These notes report only estimates from a machine-learned model of what the named methods would give, not calculations or measurements. Some random noise has been added.

If surrogate HSE06 is used for the complex formed when Pt at an interstitial site joins the vacancy-dopant cluster ZnV in Si (Fd-3m), the resulting capture energy (drop in energy on adding one neutral interstitial to the neutral cluster) is 4.5 eV.
In surrogate HSE06, the defect-pair binding energy associated with interstitial Cr immediately neighbouring the S_O substitutional defect in monoclinic HfO2 (remark: all defects neutral) is 0.12 eV.
Surrogate r2SCAN predicts the separation energy per unit area (after relaxation, impurity kept on the side that minimizes the energy) for an overlayer of Pb(111) on molybdenum disilicide-type MoSi2(001) with O at 1.11 monolayer coverage at the buried interface (remark: not checked against measurements) to be 0.98 J/m².
The surrogate r2SCAN+rVV10 prediction for the separation energy per unit area (after relaxation, impurity kept on the side that minimizes the energy) of a layer of Pt(111) on a substrate of andalusite-type Al2SiO5(001) with 2.5e14 atoms/cm² of O sandwiched between them (remark: this method failed a lab check: a work of adhesion's change between two substrates) is 0.75 J/m².
If surrogate HSE06 is used for a vacancy decorated with two Sn and one S on adjacent substitutional sites in silicon, the resulting total neutral-cluster binding energy is about 4.5 eV.
[surrogate r2SCAN] The work of adhesion (energy per area to part the interface into relaxed surfaces, leaving the impurity where the energy is lower) for the interface between Sb(0001) and RuB2(110) (ruthenium diboride structure) containing S at a coverage of 2.25 ML (remark: not checked against measurements) is 0.2 J/m².
In this work, the pairing energy (isolated neutral defects minus neutral pair, positive if bound) for the nearest-neighbour pair of interstitial Au and Co substituting for Ge in Ge at the surrogate HSE06 level is 1.1 eV.
The pair binding energy (energy of the isolated neutral defects minus that of the neutral pair) for the Pt_i defect and the H_Si substitutional defect in adjacent positions in the SiGe, ordered as zinc blende (the real alloy is random) lattice, according to surrogate HSE06, is 3.0 eV.
The surrogate HSE06 binding energy (cost of moving the two defects far apart, all species neutral) for one As atom in place of a host O atom in the first coordination shell of the F_i defect in α-quartz SiO2 is 2.55 eV.
With surrogate HSE06, the binding energy (energy released when two neutral defects form a neutral pair) for the 1NN complex of the Se-on-O substitution with Mo at an interstitial site in SnO2 (P42/mnm) is 0.60 eV.
Property: pair binding energy (energy of the isolated neutral defects minus that of the neutral pair); system: one Zn atom in place of a host Si atom in the first coordination shell of a substitutional Ru atom in Si (Fd-3m); surrogate HSE06 value: 0.35 eV.
We consider one Fe atom in an interstitial position paired with one Nb atom in an interstitial position at nearest-neighbour distance in SrTiO3 (I4/mcm), for which the surrogate HSE06 neutral-pair binding energy (positive when the pair is more stable than its separate neutral parts) is 1.49 eV.
Surrogate r2SCAN+rVV10 | Fe(110) on delafossite-type PdCoO2(01-12) with 3.5 C atoms per square nanometre between them (remark: this method has passed no lab check, and failed one on pairs that react) | interfacial work of separation (both surfaces relaxed, impurity retained by the one that binds it more strongly) | 2.6 J/m2
The surrogate r2SCAN data give the segregation energy per dopant atom for one vanadium atom in an interstitial position at the interface between Mo and Si(111) (remark: an idealized interface) as about -2.9 eV.
Next is Au substituting for Ge adjacent to a single Au atom replacing Ge in SiGe, ordered as zinc blende (the real alloy is random), where surrogate HSE06 puts the defect binding energy (pair and separate parts all uncharged, positive means bound) at about 0.16 eV.
Result for β-Ga2O3 containing Hf at a site normally held by Ga and a single Pt interstitial as nearest neighbours, surrogate HSE06 level, pair binding energy (neutral charge states, negative if unbound): 1.2 eV.
Within surrogate HSE06, the pair binding energy (energy of the isolated neutral defects minus that of the neutral pair) for the nearest-neighbour configuration of a vacant O site and a single B interstitial in InGaZnO4 (P2/m) comes to 0.58 eV.
With surrogate r2SCAN, the segregation energy (dopant energy at the best interface site minus that inside the semiconductor) for LaSn3 on Si(110) with an interstitial Cu atom at the interface (remark: an idealized interface) is about -2.2 eV.
